ML-r²SCAN predicts that BaNi6O17P4 (11-20) (space group R-3m) has a surface energy of 1.16 J/m².
ML-r2SCAN+rVV10 gives chalcopyrite zinc tin antimonide (2 1 3) a surface energy of 0.70 J/m².
ML-r²SCAN predicts that AlC3Mg2Mn4N6Rh8 (3 0 -1) (space group C2) has a surface energy of 1.54 J/m².
ML-RPBE predicts that the (112) surface of LaIrIn4 (space group Cmcm) has a surface energy of 0.67 J/m².
ML-r²SCAN gives Ca5P8 (0 1 0) (space group C2/m) a surface energy of 0.73 J/m².
ML-r²SCAN gives Bi20Hf9Ta3 (1 0 -1) (space group Pm) a surface energy of 0.52 J/m².
ML-r²SCAN gives Os2Sc6Sn (1 1 0) (space group Immm) a surface energy of 1.33 J/m².
ML-r²SCAN predicts that Sc3Y (21-30) (space group P6_3/mmc) has a surface energy of 1.25 J/m².